# Neural-network predictions (not simulated directly)

crystal & space group & functional & Im ε$_{inter}$ at ħω = 0.5 eV \\
\hline
Ta$_2$IrSi$_2$ & Immm & ML-r2SCAN & 43.8 \\
Pd$_2$PtGe$_2$ & Cmc2$_1$ & ML-r2SCAN & 62 \\
Cd2NiPtB & P4/mmm & ML-r2SCAN & 31.3 \\
TiTa$_2$Fe & P4/mmm & ML-r2SCAN & 77 \\
Zr2GaSi2Sn2Pt & Pmmm & ML-r2SCAN & 65 \\
Pb$_2$Sc$_2$Bi$_2$O & I4/mmm & ML-r2SCAN & 31.4 \\
TbNi5Ge2 & Immm & ML-r2SCAN & 82 \\
HfFeZn4 & F-43m & ML-r2SCAN & 38.8 \\